| formula | theory | remark | conduction band offset (Al0.375Ga0.625As0.625Sb0.375 relative to Cd0.3125Mg0.6875Se) [eV] |
|---|---|---|---|
| Cd0.3125Mg0.6875Se/Al0.375Ga0.625As0.625Sb0.375 heterostructure, (001) orientation, at the in-plane lattice constant of MgS0.3125Se0.6875 | ML-HSE06 + SOC | this method failed a lab check | 0.30 |